Properties predicted by machine learning for real and hypothetical materials (not simulated directly):

formula & theory & density [g/cm³] \\
\hline
amorphous As10Si13S59Te18 & an ML model of a learned potential & 2.92 \\
amorphous Al36Y35Si29 oxide & an ML model of a learned potential & 3.62 \\
amorphous SiO$_{2}$-Y$_{2}$O$_{3}$-TiO$_{2}$ (molar ratio 86.3:5.3:8.4) & an ML model of a learned potential & 2.47 \\
amorphous Sr48Si35La17 oxide & an ML model of a learned potential & 4.25 \\